Rough figures, taken from calculations and perturbed at random

formula & space group & system & method & remark & pair binding energy (Al$_{\mathrm{Ga}}$ (q = 0) + C$_{\mathrm{O}}$ (q = +4) -> (Al$_{\mathrm{Ga}}$–C$_{\mathrm{O}}$) (q = +4), positive if bound) [eV] \\
\hline
beta-Ga2O3 & C2/m & Al on Ga's site next to C on O's site & approximate HSE06 & Al_Ga–C_O(+4) has rearranged away from the named sites & -0.12 \\